# Output of a DFT surrogate for possibly hypothetical materials (not calculations)

We ran ML-r²SCAN+rVV10 on the ZrO2 (110) (Fm-3m)/SiGe (110) (F-43m) interface (remark: this method failed a lab check) and found that its ideal work of separation is 1.55 J/m^2.

We ran ML-r2SCAN on tetragonal Mg4CO (110) (#109) and found that its surface formation energy is 0.90 J/m^2.

When the (103) surface of BaCu3AgLa2 (P4/nmm) is calculated with ML-PBEsol, the work function φ is 2.87 eV.

When the (100) surface of ScOsGe3 (I4mm) is calculated with an ML model of the study of adsorption in HSE06 (starting from r²SCAN's structures), the E_ads(O) from HSE06 is -1.08 eV.

When a-Ge6As23Sb20Se18S33 is calculated with ML-r²SCAN+D3 (remark: a learned potential made the glass), the energy of formation (E_form) is -0.12 eV atom⁻¹.

We ran ML-r2SCAN on triclinic GeSiS3 (001) (#1) and found that its surface formation energy is 0.06 J/m^2.

We ran ML-r²SCAN, without spin-orbit coupling, over all directions on triclinic LiLa4MnAl2Au2O12 (#1) and found that its average electron effective mass is 2.48 mₑ.

When an Ag2SiO3 (001) (P2_12_12_1)/CuGaSe2 (110) (I-42d) heterostructure, coincidence cell 2 is calculated with ML-r²SCAN+rVV10 with HSE06 band edges, the E_v(Ag2SiO3) - E_v(CuGaSe2) is -0.97 eV.